Estimates only: a machine-learned model predicted what each named method would give, and no value below is a calculation or measurement. Some random noise has been added.

Note on the complex formed when interstitial Cr joins a vacancy with four Be on neighbouring lattice sites in diamond cubic Si (Fd-3m) (remark: all defects neutral): interstitial trapping energy with ML-predicted HSE06 is 1.93 eV.
Estimated association energy (neutral pair from neutral constituents, > 0 is attractive) for Wᵢ-Ruᵢ in zincblende SiGe (an ordered alloy) (ML-predicted HSE06): about 1.36 eV.
This section concerns Se on the Ge site next to Na on the Si site in zinc-blende SiGe (modeled as an ordered alloy), whose binding energy (> 0 is attractive) for neutral pair from neutral constituents in ML-predicted HSE06 is about 3.07 eV.
Here the binding energy (positive if they attract) (between neutral defects) for a H substitutional adjacent to a Sr substitutional (H_Ge–Sr_Ge) in diamond-cubic Ge (No. 227) is given by ML-predicted HSE06 as 2.2 eV.
Here the total complex binding energy (summed formation energies of the neutral constituents minus that of the neutral cluster) for a complex of one vacancy and two B and two Zn on adjoining lattice sites in diamond-cubic Ge (Fd-3m) is given by ML-predicted HSE06 as 1.85 eV.
In the ML-predicted HSE06 description of a complex of indium at a substitutional site and titanium at a substitutional site (InSi–TiSi) in elemental silicon-I, the binding energy E_b (positive = bound) for neutral defects is -0.1 eV.
ML-predicted HSE06 predicts the binding energy of the added interstitial for a vacancy with four Be on neighbouring lattice sites in Si-I after capturing the S_i defect (remark: all defects neutral) to be 5.8 eV.
Going by ML-predicted HSE06, the binding energy (positive if they attract) (between neutral defects) for a complex of a Bi substitutional and an Al substitutional (BiGe–AlGe) in Ge should be 1.3 eV.
Evaluating the binding energy for neutral defects (> 0 is attractive) for Sr on Ge's site next to interstitial Nb in zinc-blende SiGe (F-43m, an ordered alloy) with ML-predicted HSE06 gives 2.47 eV.
The predicted incremental binding energy (separate cluster and interstitial minus the combined complex, all neutral) for a single Na interstitial trapped by the Mg3V cluster in diamond-cubic Ge (No. 227), using ML-predicted HSE06, is about 1.3 eV.
What does ML-predicted HSE06 give for the pairing energy (neutral defects, positive means attraction) of the (B(i)–O(i)) defect complex in zinc-blende SiGe (an ordered alloy)? about 1.5 eV.
ML-predicted HSE06 | a single Pd interstitial trapped by a cluster of two Be substituted next to a vacancy in diamond-cubic Ge (Fd-3m) (remark: all defects neutral) | binding energy of the added interstitial | about 3.2 eV
If you need the binding energy (positive if they attract) (between neutral defects) for a nearest-neighbor Y_Ge–Nb_i pair in zincblende SiGe (long-range-ordered alloy), ML-predicted HSE06 gives 2.11 eV.
The ML-predicted HSE06 functional places the pairing energy (> 0 is attractive) for neutral pair from neutral constituents for Ag on Ge's site next to vanadium on Ge's site in diamond-cubic Ge (Fd-3m) at about 1.0 eV.
In this work, the binding energy (positive if they attract) (between neutral defects) for the complex formed by zinc in an interstitial position and zirconium in an interstitial position in zinc-blende Si0.5Ge0.5 (alloy with ordered site occupancy) at the ML-predicted HSE06 level is 0.9 eV.
